Surrogate-model predictions for known or invented materials (not simulated directly)

ML-HSE gives the (10-10) surface of YGaO3 (P63/mmc) (from the bulk band edges) an ionization potential of 6.72 eV.
ML-HSE gives the (1-10) surface plane of triclinic bismuth vanadium molybdenum oxide BiVMoO7 (P-1, triclinic) (from the bulk band edges) an ionization potential of 8.35 eV.
ML-HSE predicts that the (10-1) surface of K3AlAs2 (P21/c) (from the bulk band edges) has an ionization potential of 2.52 eV.
ML-HSE gives the (213) surface plane of tetragonal potassium zinc oxide K2ZnO2 (I4/mmm, tetragonal) (from the bulk band edges) an ionization potential of 4.16 eV.